Output of a DFT surrogate for materials that may not exist (not simulated directly)

[ML-r²SCAN+U] Ca2H6NiO6 (P21/c): logarithmic derivative of the magnetic moment with respect to volume = 0.01
[ML-DFT (r2SCAN)] MnScTa6 (Pm-3): logarithmic derivative of the magnetic moment with respect to volume = 1.63
[ML-DFT (r2SCAN)] LaCrGa2Mo3Ru (I4/mmm): logarithmic derivative of the magnetic moment with respect to volume = 2.64
[ML-r²SCAN+U] CoO6Sr2Ti (C2/m): logarithmic derivative of the magnetic moment with respect to volume = 0.42